Within ML-r²SCAN+rVV10, a (100) slab of Zr2Ta6O19 (Pmma, no. 51) is found to have a VBM depth below vacuum of 7.12 eV.
A (010) slab of BaAlSbTe (Pca2_1, no. 29) was studied in ML-r²SCAN+rVV10, where its VBM depth below vacuum equals 4.09 eV.
A (111) slab of cubic Mg3N2 was studied in ML-r²SCAN+rVV10, where its VBM depth below vacuum equals 3.58 eV.
The (0001) surface of K3Bi2I6Cl3 (P-3m1) was studied in ML-r²SCAN+rVV10, where its VBM depth below vacuum equals 6.63 eV.
A (0001) slab of MgC2N4H2 (P-3m1, no. 164) was studied in ML-r²SCAN+rVV10, where its VBM depth below vacuum equals 5.26 eV.
A (011) slab of SrHf2Ta4N10 (Amm2, no. 38) was studied in ML-r2SCAN meta-GGA, where its VBM depth below vacuum equals 5.11 eV.
The (10-10) surface of MgZnBeO3 (P61) was studied in ML-r2SCAN meta-GGA, where its VBM depth below vacuum equals 5.93 eV.
Within ML-r²SCAN+rVV10, a (011) slab of AgYZnTe3 (Cmcm, no. 63) is found to have a VBM depth below vacuum of 5.30 eV.
Within ML-r²SCAN+rVV10, a (111) slab of C2H6N4S2 (C2/c, no. 15) is found to have a VBM depth below vacuum of 5.78 eV.
The (10-14) surface of NaYSe2 (R-3m) was studied in ML-r²SCAN+rVV10, where its VBM depth below vacuum equals 5.27 eV.
A (110) slab of Li3PO4 (C2/c, no. 15) was studied in ML-r2SCAN meta-GGA, where its VBM depth below vacuum equals 6.09 eV.
Within ML-r2SCAN meta-GGA, a (110) slab of Cr2GeO5 (Pnnm, no. 58) is found to have a VBM depth below vacuum of 6.10 eV.